At the ML-r²SCAN level, SrCaMg2Ag4 (space group R-3m) shows an estimated energy band gap of 0.00 eV.

According to ML-r2SCAN+U, Y3SiO6 (space group P1) has an estimated energy band gap of 2.67 eV.